Zr₃Nb₂Al₂Si₆O₂₆ (010) (space group P2₁2₁2) by ML-DFT (r2SCAN) → ionisation energy 7.87 eV
YRh5 on InAs(110) by ML-r2SCAN with HSE06 band edges (remark: this method failed a lab check) → Φ_Bn -0.46 eV
Ru (space group P63/mmc), dilute Ni solute by ML-DFT (r2SCAN) → solution enthalpy referenced to the pure solute element 0.51 eV
MoSi2 on CdS(10-10) by ML-DFT (r2SCAN) → interface energy per unit area 1.85 J/m^2
K4Ge5O12 (space group P-1), (01-1) surface by ML-DFT (r2SCAN) → surface energy per unit area 0.49 J/m^2
BeSiAsP (space group Cc), As on Be's site, in the growth that favours it most by ML-r2SCAN with HSE06 band edges (remark: further charges may be stable) → defect formation enthalpy with the Fermi energy at midgap 2.08 eV
Fm-3m Ag(111) on Ia-3 Y2O3(110) by ML-r2SCAN+rVV10 (remark: this method failed a lab check) → work of separation W_sep 0.83 J/m^2
Mg3Pt (space group Pm-3m) by ML-DFT (r2SCAN) → plasma energy ħω_p 6.89 eV
a-Tb₀.₉Al₀.₁O₁.₅/GaN interface by ML-r2SCAN with hybrid band edges (remark: a learned potential made the glass; this method failed a lab check; 4f levels left out) → CBO (Tb₀.₉Al₀.₁O₁.₅ − GaN) 1.40 eV
AlAs0.875Sb0.125/In0.5Al0.5As on In0.25Al0.75Sb(001) by ML-HSE06 + spin-orbit coupling (remark: this method failed a lab check) → VBO (AlAs₀.₈₇₅Sb₀.₁₂₅ − In₀.₅Al₀.₅As) 0.05 eV
Ba₃SnO₅ (space group I4/mcm) by ML-DFT (r2SCAN) → effective mass of a hole (m*_h) 1.49 m_0
glassy Ta–Si–La–O (14.8 at.% Ta, 12.9 at.% Si, 3.8 at.% La and 68.5 at.% O) by ML-r2SCAN+rVV10 (remark: a learned potential made the glass) → mass density ρ_m 5.40 g/cm^3
Ge₈H₁₀BrN₃O₂ (space group Cc) by ML-hybrid DFT (HSE06) → predicted electronic band gap 3.26 eV
amorphous Al52Si37Mg7Sr4 oxide by ML-DFT (r2SCAN) (remark: a learned potential made the glass) → predicted band gap E_g including band-tail states 4.34 eV
Sc14Ge2Sb3Te11 (space group Cmmm) by ML-r2SCAN, from the Fermi surface → average Drude plasma frequency 2.72 eV
In₄SnS₈ (space group R-3), S-on-In antisite, at the chemical potential limit most favorable to the defect by ML-r2SCAN with HSE06 band edges (remark: further charges may be stable) → defect formation enthalpy with the Fermi energy at midgap 1.37 eV
In (101) coating on SrMoO₄ (001) by ML-r2SCAN+rVV10 (remark: this method failed a lab check) → work of separation W_sep 0.37 J/m^2
CaSiO₃ (space group P-1), N at the O position by ML-hybrid DFT (HSE06) (remark: further charges may be stable) → ε(1+/0) − E_v 1.31 eV
Ta2Si on InGaAs2(110) by ML-DFT (r2SCAN) → interface energy per unit area 1.36 J/m^2
Ca4MnO5 (space group C2/m) by ML-r2SCAN+U → optical permittivity ε_opt 3.72
K₇AgNb₈S₁₆F₁₆ (space group Pm) by ML-r2SCANh → E_f -2.28 eV/atom
SrTl₂TeO (space group Pc) by ML-r2SCAN+rVV10 → effective mass of a hole (m*_h) 0.58 m_0
ScAlCO (space group P6₃mc), Zr at the Sc position, at the chemical potential limit most favorable to the defect by ML-r2SCAN with HSE06 band edges (remark: further charges may be stable) → defect formation enthalpy with the Fermi energy at midgap 0.29 eV
largely disordered SrIr–a-HfO₂ interface, with 2 interfacial O atoms per nm² by ML-DFT (r2SCAN) (remark: a learned potential made the glass; this method failed a lab check) → EWF 3.51 eV